Compound	Space group	System	Method	Remark	Ionization energy [eV]
K3SrTeBr3(110) surface	No. 123	-	ML-r²SCAN+rVV10	-	4.24
C16H13NO6W(2-21) surface	No. 2	-	ML-r²SCAN+rVV10	-	5.56
ScTa(AsO4)2(SO4)	No. 9	(010) face	ML-r²SCAN	-	8.04
NaLiTeP(230) surface	No. 31	-	ML-r²SCAN	-	4.00
GeS2(111) surface	No. 227	-	ML-r²SCAN	-	5.98
ordered Mg0.5Cd0.5S(102) surface	No. 122	-	ML-r²SCAN+rVV10	-	6.52
Ca4InGaAl2O10	P21/c	(021) surface	ML-GGA-PBEsol	-	5.10
InP	P63mc	(11-20) surface	ML-r²SCAN+rVV10	-	5.45
Cu2GaO4(010) surface	No. 61	-	ML-r²SCAN	-	6.58
Ag2NbAsO6(01-12) surface	No. 148	-	ML-r²SCAN	-	6.15
CaBi2O4	P-1	(112) surface	ML-r²SCAN	-	5.04
Li3GdS3(10-10) surface	No. 162	-	ML-r²SCAN+rVV10	-	5.17
SrMnN2O7(113) surface	No. 11	-	ML-r²SCAN+U	-	6.12
YSmGaBO6(010) surface	No. 7	-	ML-r²SCAN	4f levels left out	6.23
ordered Cu2SiSe1.8S1.2(112) surface	No. 4	-	ML-r²SCAN	-	5.25
CuCa9O10(110) surface	No. 12	-	ML-r²SCAN+U+rVV10	-	3.89
Zn2GeS4	Pnma	(100) surface	ML-r²SCAN	-	6.59
CsRbCdGeTe4(001) surface	No. 15	-	ML-r²SCAN	-	4.38
Sr3Ge2O7	P21/m	(012) surface	ML-r²SCAN	-	5.74
Ni2Cr2Si2O9	R3	(10-11) surface	ML-r²SCAN+U	-	6.00
MgNb2O6	P-3	(0001) surface	ML-r²SCAN	-	8.19
MgAl3SnN5	P21	(001) surface	ML-r²SCAN+rVV10	-	5.36
Mg2BrN3O12	Pa-3	(111) surface	ML-r²SCAN+U+rVV10	-	7.92
GeClBr(110) surface	No. 198	-	ML-r²SCAN	-	6.76
Cs3ClF2(012) surface	No. 29	-	ML-r²SCAN+rVV10	-	5.12
PbMnS2(010) surface	No. 26	-	ML-r²SCAN	-	4.97
GeO2	P21/c	(100) surface	ML-r²SCAN+rVV10	-	8.44
K2ZnSnTe4	I-42m	(110) surface	ML-r²SCAN+rVV10	-	3.41
Be2PoTe(120) surface	No. 26	-	ML-r²SCAN+rVV10	-	5.18
Lu3Bi2O5F5(001) surface	No. 11	-	ML-r²SCAN	-	5.71
CuZn3InS5(010) surface	No. 8	-	ML-r²SCAN+rVV10	-	5.34
Li4ScOsO6	C2	(101) surface	ML-r²SCAN	-	4.33